Surrogate-model predictions

[ML-r2SCAN meta-GGA] zinc-blende ZnTe, interstitial Hf (Hf_i) diffusion, neutral: migration barrier = 1.42 eV